Crystal  Theory  Remark  Electron barrier [eV]
ML SnO/RuAl(110) interface  ML-r²SCAN+rVV10 with HSE06 band edges  this method failed a lab check  1.87
ML Bi2Te3/Pd(100) interface  ML-r²SCAN+rVV10 with HSE06 band edges  this method failed a lab check  -0.38
ML MoSSe (S side down)/HfSiS interface  ML-r²SCAN+rVV10 with HSE06 band edges  this method failed a lab check  0.48
ML BiOCl/VSe2 interface  ML-r²SCAN+rVV10 with HSE06 band edges  this method failed a lab check  0.55
ML SnO/VSe2 interface  ML-r²SCAN+rVV10 with HSE06 band edges  this method failed a lab check  2.77
ML GaS/Rh(110) interface  ML-r²SCAN+rVV10 with HSE06 band edges  this method failed a lab check  0.97
ML HfS2/TiC(100) interface  ML-r²SCAN+rVV10 with HSE06 band edges  this method failed a lab check  0.26
ML Bi2Se3/Al(100) interface  ML-r²SCAN+rVV10 with HSE06 band edges  this method failed a lab check  -0.80
monolayer arsenene on Fe(110)  ML-r²SCAN+rVV10 with HSE06 band edges  this method failed a lab check  0.79
ML WSSe (Se side down)/Ni(110) interface  ML-r²SCAN+rVV10 with HSE06 band edges  this method failed a lab check  0.93
ML WSi2N4/Sn(101) interface  ML-r²SCAN+rVV10 with HSE06 band edges  this method failed a lab check  1.09
ML MoTe2/VS2 interface  ML-r²SCAN+rVV10 with HSE06 band edges  this method failed a lab check  1.30
ML InSe/Ga(010) interface  ML-r²SCAN+rVV10 with HSE06 band edges  this method failed a lab check  0.28
ML MoSSe (Se side down)/Al(110) interface  ML-r²SCAN+rVV10 with HSE06 band edges  this method failed a lab check  0.59
ML WSSe (S side down)/Rh(111) interface  ML-r²SCAN+rVV10 with HSE06 band edges  this method failed a lab check  0.80
ML MoSSe (Se side down)/Pb(111) interface  ML-r²SCAN+rVV10 with HSE06 band edges  this method failed a lab check  0.60